Surrogate-model predictions

ML-estimated r2SCAN predicts that interstitial Sb atoms with charge 0 in Al2O3 (space group R-3c) (corundum) has a migration barrier of 1.51 eV.
ML-predicted r2SCAN gives interstitial Co diffusion in GeO2 (space group P3121) (α-quartz, charge +1) a diffusion barrier of 0.29 eV.